Surrogate-model predictions for possibly hypothetical materials (not calculations)

- F in Ag at 750 K: ML-DFT (r2SCAN) free energy of segregation to grain boundaries -0.6 eV